Machine-learning estimates, not calculations

With estimated HSE, we obtain for W migration by the vacancy mechanism in Si [Fd-3m] (diamond-cubic, on Si's site, paired with a vacancy of Si, charge +2) a migration barrier of 2.17 eV.
With ML-HSE, we obtain for yttrium diffusing interstitially in polar orthorhombic hafnium oxide (q = +3) a migration barrier of 2.57 eV.
Calculations on the F_Si–Cl_C complex in 4H-silicon carbide [P63mc, hexagonal] with ML-estimated HSE (remark: shallow levels aren't counted) yield a transition level above valence band (+2/+1) of 1.45 eV.
With ML-HSE, we obtain for the Sb_Zr–Mg_Zr complex in monoclinic zirconia a binding energy (positive if they attract) (between neutral defects) of 2.58 eV.
Calculations on C on O's site next to interstitial Cu in α-Al2O3 [R-3c] with estimated HSE yield a binding energy (positive if they attract) (between neutral defects) of 5.65 eV.